{"compound": "a-Ge₀.₂₃Se₀.₂₃O₀.₅₄", "method": "an ML model of a learned potential", "density [g/cm³]": 3.44}
{"compound": "a-AlSiTiOxNy (Al:Si:Ti = 46:39:15, O:N = 79:21)", "method": "an ML model of a learned potential", "density [g/cm³]": 2.86}